Estimates from a network trained on simulations for possibly hypothetical materials:

a-W₂₄.₂Na₂.₁O₇₃.₇ was studied in ML-r²SCAN (remark: a learned potential made the glass), where its static dielectric constant equals 12.
amorphous B71Fe25Ti4 oxide was studied in ML-r²SCAN (remark: a learned potential made the glass), where its static dielectric constant equals 6.0.